* Ti$_{2}$NbSn (Cmcm, orthorhombic): ML-r2SCAN, quasi-harmonic to first order r²SCAN orientation-averaged coefficient of linear thermal expansion at 300 K 8.2 ppm/°C
* Al$_{3}$Fe$_{20}$Si$_{15}$ (P6$_{3}$/mcm, hexagonal): ML-r2SCAN mean linear CTE at 300 K 9.2 ppm/°C
* perovskite-type LaRh$_{3}$B: ML-r2SCAN mean linear CTE at 300 K 9.1 ppm/°C
* YNi$_{4}$N$_{2}$ (P4$_{2}$/mnm, tetragonal): ML-r2SCAN mean linear CTE at 300 K 9.6 ppm/°C
* Ge$_{8}$Ni (I4/mmm, tetragonal): ML-r2SCAN, quasi-harmonic to first order r²SCAN orientation-averaged coefficient of linear thermal expansion at 300 K 9.4 ppm/°C
* Ra$_{2}$PtScO$_{6}$ (Fm-3m, cubic): ML-r2SCAN, quasi-harmonic to first order r²SCAN orientation-averaged coefficient of linear thermal expansion at 300 K 9.5 ppm/°C
* PdRa (P6$_{3}$/mmc, hexagonal): ML-r2SCAN, quasi-harmonic to first order r²SCAN orientation-averaged coefficient of linear thermal expansion at 300 K 16.9 ppm/°C
* In$_{12}$AgSn$_{4}$Bi$_{2}$ (I4mm, tetragonal): ML-r2SCAN, quasi-harmonic to first order r²SCAN orientation-averaged coefficient of linear thermal expansion at 300 K 19.9 ppm/°C
* Al$_{2}$Cu$_{4}$Si$_{3}$NiO$_{14}$ (Pc, monoclinic): ML-r2SCAN mean linear CTE at 300 K 5.7 ppm/°C
* La$_{2}$Y$_{3}$P$_{5}$ (Pmmn, orthorhombic): ML-r2SCAN+rVV10 mean linear CTE at 300 K 9.1 ppm/°C
* Cd$_{7}$SnAu$_{3}$ (I4/mmm, tetragonal): ML-r2SCAN mean linear CTE at 300 K 20.1 ppm/°C
* RuCoC$_{2}$ (Pmmn, orthorhombic): ML-r2SCAN, quasi-harmonic to first order r²SCAN orientation-averaged coefficient of linear thermal expansion at 300 K 6.1 ppm/°C
* Cu2MgSiS4 (Pmn21): ML-r2SCAN mean linear CTE at 300 K 9.6 ppm/°C
* YZr$_{2}$Ga (P4/mmm, tetragonal): ML-r2SCAN mean linear CTE at 300 K 9.7 ppm/°C
* Rh3Tl2Se2 (R-3m): ML-r2SCAN+rVV10, quasi-harmonic to first order r²SCAN orientation-averaged coefficient of linear thermal expansion at 300 K 15.5 ppm/°C
* AuGaZrO$_{4}$ (P1, triclinic): ML-r2SCAN mean linear CTE at 300 K 5.4 ppm/°C